compound & symmetry & theory & static refractive index n(0) \\
\hline
triclinic KFeS$_{3}$ & P$\bar{1}$, #2 & ML-r²SCAN+rVV10 shifted to the HSE06 gap & 2.6 \\
Ca3(SmO3)(PO4) & Cm & ML-r²SCAN shifted to the HSE06 gap & 1.7 \\
monoclinic C$_{4}$H$_{16}$I$_{4}$N$_{2}$O$_{2}$Pb & P2$_{1}$/c, #14 & ML-r²SCAN+rVV10 shifted to the HSE06 gap & 2.1 \\
Rb3MnH7 (rubidium manganese hydride) & P4/mbm & ML-r²SCAN shifted to the HSE06 gap & 1.7 \\
orthorhombic K$_{2}$LiTiSb$_{2}$ & Ibam, #72 & ML-r²SCAN+rVV10 shifted to the HSE06 gap & 2.7 \\
CdLaMgBO6 & I-4 & ML-r²SCAN shifted to the HSE06 gap & 1.9 \\
trigonal CaHfTeO$_{6}$ & P$\bar{3}$1c, #163 & ML-r²SCAN shifted to the HSE06 gap & 1.8 \\
triclinic C$_{6}$H$_{2}$O$_{2}$Cl$_{4}$ & P$\bar{1}$, #2 & ML-r²SCAN+rVV10 shifted to the HSE06 gap & 1.8 \\
PtAs2S6 & Pmna & ML-r²SCAN shifted to the HSE06 gap & 2.9 \\
monoclinic YCrF$_{6}$ & Pm, #6 & ML-r²SCAN shifted to the HSE06 gap & 1.50 \\
monoclinic MgCrP$_{4}$O$_{12}$ & C2/c, #15 & ML-r²SCAN+U shifted to the HSE06 gap & 1.57 \\
La2Fe4O9 & P42/m & ML-r²SCAN+U shifted to the HSE06 gap & 2.1 \\
monoclinic BaLi$_{2}$GeSe$_{2}$S$_{2}$ & C2, #5 & ML-r²SCAN+rVV10 shifted to the HSE06 gap & 2.2 \\
orthorhombic Na$_{2}$PtSe$_{2}$ & Cmc2$_{1}$, #36 & ML-r²SCAN shifted to the HSE06 gap & 2.6 \\
trigonal SrMg$_{2}$Cl$_{6}$ & P$\bar{3}$1m, #162 & ML-r²SCAN+rVV10 shifted to the HSE06 gap & 1.7 \\
Sr3OSeS & P2_1/m & ML-r²SCAN+rVV10 shifted to the HSE06 gap & 2.0 \\
K2Na2At2RuCl14 & P21/c & ML-r²SCAN+rVV10 shifted to the HSE06 gap & 2.2 \\
Ba3Cd3PdO8 & R-3m & ML-r²SCAN shifted to the HSE06 gap & 2.1 \\
triclinic Sc$_{2}$Te$_{3}$ & P$\bar{1}$, #2 & ML-r²SCAN+rVV10 shifted to the HSE06 gap & 3.3 \\
rhombohedral CaBrF & R$\bar{3}$m, #166 & ML-r²SCAN+rVV10 shifted to the HSE06 gap & 1.7 \\
Cs2GeB4Se9 & C2 & ML-r²SCAN+rVV10 shifted to the HSE06 gap & 2.3 \\
triclinic C$_{14}$H$_{12}$CoN$_{8}$ & P$\bar{1}$, #2 & ML-r²SCAN+rVV10 shifted to the HSE06 gap & 1.8 \\
La2V7O14 & P1 & ML-r²SCAN+rVV10 shifted to the HSE06 gap & 2.5 \\
cubic Tl$_{2}$Si$_{2}$O$_{5}$ & Fm$\bar{3}$, #202 & ML-r²SCAN shifted to the HSE06 gap & 1.9 \\